Approximate values: calculated results with some random noise added.

The entry for I-42m Cu2CdSnS4(001) on R-3c LaAlO3(01-12) records the approximate r2SCAN+rVV10 with HSE06 band edges band offset CBM(Cu2CdSnS4) − CBM(LaAlO3) as -2.8 eV.
The approximate HSE06 value of the (+/0) CTL below the CBM for the (Hf_Al–Zn_Al) defect complex in α-Al2O3 (R-3c) is about 7.96 eV.
Using approximate HSE06, we find that the band offset shift (In0.5Al0.5P − In0.5Ga0.5P) for N in place of P at the interface of In0.5Al0.5P on In0.5Ga0.5P(001) (1.55×10¹⁴ per cm²) is -0.01 eV.
Property: upper-bound migration barrier for 3D percolation; system: W migration by the vacancy mechanism in TiO2 (I41/amd, anatase, on Ti's site, paired with a vacancy of Ti, charge -2); approximate r²SCAN value: 3.13 eV.
For the unrelaxed work of adhesion for monolayer WSSe (S side down) on Au(110), the approximate r2SCAN+rVV10 value is 0.3 J m⁻².
We report the approximate r²SCAN vacancy formation energy (VFE) for Rh-vacancy-assisted migration of Rh-site Co in Rh as 1.73 eV.
The approximate HSE06 functional places the pairing energy (neutral pair from neutral constituents, positive means attraction) for Mg on C's site next to Sn on C's site in C (Fd-3m) at about 5.34 eV.
For the unrelaxed work of adhesion for BiOBr monolayer/Tl(0001), the approximate r2SCAN+rVV10 value is about 0.20 J m⁻².
For the interface separation energy of Pm-3m PbTiO3(100) on I-42m Cu2WS4(001), approximate r2SCAN+rVV10 yields about 0.44 J m⁻².
